Q: What does ML-r2SCAN+rVV10 give for Hf2S(10-10) grown on Rb2PtCl6(111)?
A: The shortest distance across is 2.49 Å.

Q: What does ML-r2SCAN+rVV10 give for MoSi2(001) grown on CuS2(110)?
A: The shortest distance across is 2.11 Å.

Q: What does ML-r2SCAN+rVV10 give for Fd-3m La2Hf2O7(110) on Fm-3m SiTh(110)?
A: The shortest distance across is 2.13 Å.

Task: estimate the ML-r2SCAN+rVV10 result for Lu2Si2O7(110) grown on ZnSnAs2(101).
Answer: shortest distance across 2.08 Å

Task: estimate the ML-r2SCAN+rVV10 result for zinc-blende BN(110) grown on Ni2B(211), lattice match 4.
Answer: shortest distance across 1.69 Å

Task: estimate the ML-r2SCAN+rVV10 result for TaVO5(100) grown on PdP2O6(210).
Answer: shortest distance across 1.91 Å

Task: estimate the ML-r2SCAN+rVV10 result for V2Se9(110) grown on orthorhombic CaSnO3(001).
Answer: shortest distance across 1.87 Å

Q: What does ML-r2SCAN+rVV10 give for Cu(111) grown on GaSb(110)?
A: The shortest distance across is 2.43 Å.

Q: What does ML-r2SCAN+rVV10 give for Cu2CdSiTe4(001) grown on BaAg5(11-21)?
A: The shortest distance across is 2.51 Å.

Q: What does ML-r2SCAN+rVV10 give for R-3m RbNdS2(10-14) on Pnma GeS(100)?
A: The shortest distance across is 2.53 Å.

Q: What does ML-r2SCAN+rVV10 give for P63/mmc V2AlC(0001) on Fm-3m La(111)?
A: The shortest distance across is 2.81 Å.

Task: estimate the ML-r2SCAN+rVV10 result for Os(0001) grown on Hf(0001).
Answer: shortest distance across 2.61 Å

Task: estimate the ML-r2SCAN+rVV10 result for Ag2F(01-11) grown on BaZrO3(110).
Answer: shortest distance across 2.12 Å

Task: estimate the ML-r2SCAN+rVV10 result for NbTe2(20-1) grown on monoclinic ZrO2(11-1).
Answer: shortest distance across 2.97 Å

Q: What does ML-r2SCAN+rVV10 give for P3121 BeF2(10-11) on Pmc21 InGaN2(010) [wurtzite (10-10)]?
A: The shortest distance across is 1.69 Å.

Q: What does ML-r2SCAN+rVV10 give for Nb3B4(001) grown on AlN(11-20)?
A: The shortest distance across is 2.14 Å.

Task: estimate the ML-r2SCAN+rVV10 result for Ag(100) grown on Ba2CaWO6(112).
Answer: shortest distance across 2.27 Å

Task: estimate the ML-r2SCAN+rVV10 result for YTaO4(001) grown on MgAl2Te4(100) [Fd-3m].
Answer: shortest distance across 1.87 Å

Task: estimate the ML-r2SCAN+rVV10 result for Pm-3m RuAl(110) on Pbcn W2C(101).
Answer: shortest distance across 2.07 Å

Task: estimate the ML-r2SCAN+rVV10 result for F-43m HoNiSb(110) on F-43m BAs(110).
Answer: shortest distance across 2.13 Å

Task: estimate the ML-r2SCAN+rVV10 result for GeSb2Te4(0001) grown on cubic GeTe(100), lattice match 2.
Answer: shortest distance across 3.43 Å

Q: What does ML-r2SCAN+rVV10 give for BaSnO3(100) grown on CaMg2N2(0001)?
A: The shortest distance across is 2.00 Å.

Task: estimate the ML-r2SCAN+rVV10 result for MgI2(0001) grown on VB2(10-11).
Answer: shortest distance across 3.30 Å

Q: What does ML-r2SCAN+rVV10 give for Pa(110) grown on TaGe2(0001), lattice match 4?
A: The shortest distance across is 2.82 Å.

Task: estimate the ML-r2SCAN+rVV10 result for Cu3VS4(110) grown on Ge(111).
Answer: shortest distance across 2.33 Å

Q: What does ML-r2SCAN+rVV10 give for TbAs(100) grown on PbS(100)?
A: The shortest distance across is 2.81 Å.

Q: What does ML-r2SCAN+rVV10 give for P63/mcm Hf5Ge3(10-10) on F-43m GaAs(110), fit 2?
A: The shortest distance across is 2.58 Å.

Q: What does ML-r2SCAN+rVV10 give for TaB2(0001) grown on Cs2SnCl6(111), lattice match 3?
A: The shortest distance across is 2.58 Å.

Q: What does ML-r2SCAN+rVV10 give for Mo3Te4(01-12) grown on trigonal SiO2(10-10)?
A: The shortest distance across is 2.03 Å.

Q: What does ML-r2SCAN+rVV10 give for BaTe(100) grown on NiS(11-20)?
A: The shortest distance across is 2.61 Å.

Q: What does ML-r2SCAN+rVV10 give for HfS3(001) grown on BiPO4(0001)?
A: The shortest distance across is 3.00 Å.

Q: What does ML-r2SCAN+rVV10 give for Mg(10-11) grown on Ta2O5(100)?
A: The shortest distance across is 1.99 Å.